Estimates, from a fitted model

Per our discussion, Sr3Te2Br2 has an ML-estimated band gap of 3.80 electron volts.
material=Rb2Sn2(BrCl)3, property=ML-estimated band gap, value=3.31 electron volts
fwiw the ML-estimated energy gap of Zr0.6Ge0.4O2 [#136] is 4.7 eV
// As2CaSr2: ML-estimated band gap energy is 2.10 electron volts
Ir0.5695Rh0.1005Se2: ML-estimated band gap energy = 0.63 electronvolts
Recall that the ML-estimated band gap of cesium tantalate (CsTaO3) (#57) is 3.87 electron volts.
As a reference point, Sr2.1Ca0.9As2O8 has an ML-estimated fundamental gap of 4.88 eV.
Rh0.1Ga0.9IO (#129) has a room-temperature ML-estimated bandgap of 2.72 eV.
For comparison, Cs0.9K0.1Sb2S4 has an ML-estimated energy gap of 1.98 electron volts.
K2Hg3Si2S8 — ML-estimated band gap: 2.96 eV
Actually the ML-estimated band gap of In0.2Al0.8Sb2Se4Br is 1.5 electronvolts.
Using Bi1.92Tl0.08Se3? Its ML-estimated fundamental gap is 0.9 eV.